These calculated values have been blurred a little, so none is exact

crystal; symmetry; case; method; remark; result
ZB indium phosphide; -; substitutional beryllium on the indium site neighboring substitutional beryllium on the indium site; approximate HSE06; the host may rearrange around Be_In–Be_In(0); pairing energy (energy released on pairing) for neutral defects 0.29 eV
CuAu-I ordered In₀.₅Ga₀.₅As; P4̄m2; substitutional carbon on the arsenic site neighboring substitutional zinc on the gallium site, an ordered alloy; approximate HSE06; -; pairing energy (energy released on pairing) for n-type limit, E_F = E_c 0.16 eV
alpha-alumina; -; substitutional nitrogen on the oxygen site neighboring substitutional zirconium on the aluminum site; approximate HSE06; -; (1-/0) level relative to the valence band maximum 6.64 eV
HfZrO4; Pc; Y on Zr's site next to a vacancy of O, an ordered alloy; approximate HSE06; -; pairing energy (energy released on pairing) for Y_{Zr}¹⁻ + V_{O}¹⁺ → (Y_{Zr}–V_{O})⁰ 0.62 eV
magnesium oxide; Fm3̄m; fluorine diffusing interstitially, rock-salt, q=+1; approximate r²SCAN; At the highest saddle the closed shell isn't the lowest electronic state; E_mig for 3D diffusion 2.88 eV
MoS2; P63/mmc; Fe migration by the interstitial mechanism, bulk 2H, charge 0, unpaired electrons: 2; approximate r²SCAN; "By the program's test, r2SCAN's top is a crossing of two electronic states, and not a smooth saddle; In r2SCAN, at the highest saddle, 1.0 electrons are in levels that lie above the host's conduction edge or under 0.15 eV below it, so they may be the host's, and the defect may not hold this charge there"; (0 0 1) in-plane migration barrier 0.34 eV
HfO2; Pca21; Mg on Hf's site next to Ta on Hf's site; approximate HSE06; "the host may rearrange around Mg_Hf–Ta_Hf(+2); the host may rearrange around Mg_Hf–Ta_Hf(+1); a lower state of Mg_Hf–Ta_Hf(+2) may be missing"; (1+/2+) level relative to the valence band maximum 0.64 eV
hafnium silicate; I4₁/amd; substitutional aluminum on the silicon site neighboring substitutional titanium on the hafnium site; approximate HSE06; -; (1-/0) level relative to the valence band maximum 0.5 eV
bixbyite In2O3; Ia-3; F on O's site next to Mg on In's site; approximate HSE06; -; pairing energy (energy released on pairing) for neutral defects 2.38 eV
h-boron nitride; -; substitutional beryllium on the boron site neighboring substitutional carbon on the boron site; approximate HSE06; -; pairing energy (energy released on pairing) for E_F = E_v + E_g/2 1.21 eV
Co; P63/mmc; Ru migration by the vacancy mechanism, hcp, on Co's site, paired with a vacancy of Co; approximate r²SCAN; -; E_mig for 3D diffusion 0.83 eV
wurtzite GaN; P63mc; Li on Ga's site next to interstitial Be; approximate HSE06; "Li_Ga–Be_i(0) can rearrange into a lower defect; Li_Ga–Be_i(0) is lower with its parts further apart; Li_Ga–Be_i can rearrange into a lower defect"; (0/1+) level's depth below the conduction band minimum 2.72 eV